Estimated by a model fitted to DFT

estimated r²SCAN+rVV10 predicts that Pm-3m CuAu3 (111) deposited on P-3m1 BaMg2Sb2 (0001) (remark: this method failed a lab check: work of separation) has a work of separation (WoS) of 1.33 J/m2.
estimated r²SCAN+rVV10 predicts that the YPO4 (100)/Al3Sc (111) interface (remark: this method failed a lab check: a work of adhesion's change between two substrates) has an interfacial cleavage energy of 0.84 J/m2.
estimated r²SCAN+rVV10 gives Fm-3m Ni (100) deposited on Fm-3m Mg2Sn (110) (remark: this method failed a lab check: work of separation) a work of separation (WoS) of 2.53 J/m2.
estimated r²SCAN+rVV10 gives I4/mcm CuAl2(110) on I4/mmm HfH2(112) a work of separation (WoS) of 2.25 J/m2.
estimated r²SCAN+rVV10 predicts that P6/mmm LaCu2 (10-11) deposited on R-3m CdCN2 (01-12) (remark: this method failed a lab check: work of separation) has a work of separation (WoS) of 1.42 J/m2.
estimated r²SCAN+rVV10 gives Fd-3m Bi2Ru2O7 (111) deposited on R-3m RbLuSe2 (0001) (remark: this method failed a lab check: work of separation) a work of separation (WoS) of 0.46 J/m2.
estimated r²SCAN+rVV10 gives C2/m Ta2Te3 (20-1) deposited on Pnma GeS (001) (remark: this method failed a lab check: work of separation) a work of separation (WoS) of 0.26 J/m2.
estimated r²SCAN+rVV10 predicts that Pm-3m PrHg (100) deposited on Fm-3m Xe (111) (remark: this method failed a lab check: work of separation) has a work of separation (WoS) of 0.38 J/m2.